Estimates from a network trained on simulations (not simulated directly)

monolayer ZrNCl on HfN(100) / ML-r2SCAN+rVV10 / unrelaxed work of separation W_sep: 1.50 J/m^2
monolayer ZrSe2 on Pt3Sn(111) / ML-r2SCAN+rVV10 / unrelaxed work of separation W_sep: 0.99 J/m^2
monolayer α-In2Se3 (octahedral In down) on Sn(100) / ML-r2SCAN+rVV10 / unrelaxed work of separation W_sep: 0.46 J/m^2
monolayer GaS on Pt(111) / ML-r2SCAN+rVV10 / unrelaxed work of separation W_sep: 0.82 J/m^2